Machine-learning estimates for known or invented materials (not simulated directly):

[ML-r2SCAN] tetragonal As2Bi4La6Tb3Ti9 (space group P4/mmm, no. 123): volume-normalised absorption cross-section of a small spherical particle in water over 400–700 nm = 16.4 μm²/μm³
[ML-r2SCAN] rhombohedral Cu16MgY2 (space group R3m, no. 160): volume-normalised absorption cross-section of a small spherical particle in water over 400–700 nm = 22.5 μm²/μm³
[ML-r2SCAN] orthorhombic Ge3Li2Sm2 (space group Cmcm, no. 63): volume-normalised absorption cross-section of a small spherical particle in water over 400–700 nm = 11.8 μm²/μm³
[ML-r2SCAN] tetragonal Nb3Ti2 (space group P4/m, no. 83): volume-normalised absorption cross-section of a small spherical particle in water over 400–700 nm = 13.1 μm²/μm³
[ML-r2SCAN] hexagonal Ga2Hf6Ti (space group P-62m, no. 189): volume-normalised absorption cross-section of a small spherical particle in water over 400–700 nm = 14.6 μm²/μm³
[ML-r2SCAN] Sc2MgNbC (space group P4/mmm): volume-normalised absorption cross-section of a small spherical particle in water over 400–700 nm = 16.9 μm²/μm³
[ML-r2SCAN] monoclinic CuPt11Sn (space group C2/m, no. 12): volume-normalised absorption cross-section of a small spherical particle in water over 400–700 nm = 14.3 μm²/μm³
[ML-r2SCAN] triclinic Pd5PtZr6 (space group P-1, no. 2): volume-normalised absorption cross-section of a small spherical particle in water over 400–700 nm = 19.0 μm²/μm³
[ML-r2SCAN] tetragonal AlPd2Rh6Sr3 (space group I-4m2, no. 119): volume-normalised absorption cross-section of a small spherical particle in water over 400–700 nm = 17.9 μm²/μm³
[ML-r2SCAN] tetragonal Al4ErFe8 (space group I4/mmm, no. 139): volume-normalised absorption cross-section of a small spherical particle in water over 400–700 nm = 17.1 μm²/μm³
[ML-r2SCAN+rVV10] monoclinic C2Cl6NTa6 (space group C2/m, no. 12): volume-normalised absorption cross-section of a small spherical particle in water over 400–700 nm = 15.2 μm²/μm³
[ML-r2SCAN+rVV10] hexagonal Mg6P7Sn3V2 (space group P6_3mc, no. 186): volume-normalised absorption cross-section of a small spherical particle in water over 400–700 nm = 10.1 μm²/μm³